Task: estimate the ML-r2SCAN result for cubic Ni4CoAsS8 (F-43m).
Answer: real dielectric function ε1(633 nm) 4.7